Estimates from a network trained on simulations for real and hypothetical materials

With ML-r2SCAN, we obtain for Sc3Ti3N5 (Cm, no. 8) a formation energy of -1.90 eV/atom. With ML-r2SCAN, we obtain for Sc2Be5C4 (P63/mmc, no. 194) a bulk modulus of 185 GPa.